| crystal | space group | system | theory | remark | result |
|---|---|---|---|---|---|
| Pm-3n W(100) on F-43m BP(111)B | - | - | ML-r2SCAN+rVV10 with HSE06 band edges | this method failed a lab check | electron injection barrier 0.99 eV |
| FeGeOS | P212121 | O migration by the vacancy mechanism, charge: -2, path: the easiest | ML-r2SCAN on a learned potential's paths | - | Em 0.70 eV |
| RbKTa₂O₆ (rubidium potassium tantalum oxide) | R3m, #160 | - | ML-HSE06 | - | ion-clamped dielectric constant 4.44 |
| Sc₂O₃–La₂O₃ glass (85 mol% Sc₂O₃, 15 mol% La₂O₃) | - | - | an ML model of a learned potential | - | mass density ρm 4.31 g/cm^3 |
| I-43d Cu15Si4(110) on Pm-3m TmTl(110) | - | - | ML-r2SCAN+rVV10 | this method failed a lab check | ideal work of separation 2.62 J m⁻² |
| Ba₁₄Sb₅As₂PAu₂ | P6₃, #173 | - | ML-r2SCAN+rVV10 | - | incompressibility 29.9 GPa |
| In₂SnGe₃SeS₇ | P2₁/m, #11 | - | ML-r2SCAN+rVV10 | - | predicted bandgap energy 1.04 eV |
| SrPdGeSi₂ | I4mm, #107 | - | ML-r2SCAN | - | formation energy from the elements -0.53 eV/atom |
| GaAsSb (Sb content 31.25%)/GaAsP (P content 81.25%) heterojunction, strained to AlAs₀.₀₆₂₅P₀.₉₃₇₅ (001) | - | - | ML-HSE06 + spin-orbit coupling | this method failed a lab check | conduction band step from the first layer to the second layer 0.18 eV |
| Cu₂GaAlTe₄ (copper gallium aluminum telluride) | I4̄, #82 | substitutional Mg impurity at the Ga site (Mg_Ga) | ML-r2SCAN+rVV10 with HSE06 band edges | further charges may be stable | (0/−1) charge transition level above the VBM 0.02 eV |
| Sr2CaP2 | P63/mmc | - | ML-PBEsol | - | incompressibility 40.4 GPa |
| amorphous SiO2/HfO2 with an oxide layer of 50% Tb and 50% Eu | - | - | ML-r2SCAN | a learned potential made the glass; this method failed a lab check; the HfO2 is largely crystalline | threshold voltage shift -0.423 V |
| Ti-Ir-Ru-W compound Ti₁₄Ir₄Ru₃W₄ | P4/mmm, #123 | - | ML-r2SCAN | - | formation energy from the elements -0.62 eV/atom |
| Ag-Ni-Rh compound AgNiRh₂ | R3̄m, #166 | - | ML-r2SCAN | - | predicted bandgap energy 0.00 eV |
| Pnma Ni2Si(001) on Pn-3m Ag2O(110) | - | - | ML-r2SCAN+rVV10 with HSE06 band edges | this method failed a lab check | electron injection barrier 0.16 eV |
| Mg (0001)/VN (001) (rock salt type) | - | - | ML-r2SCAN+rVV10 | this method failed a lab check | ideal work of separation 1.27 J m⁻² |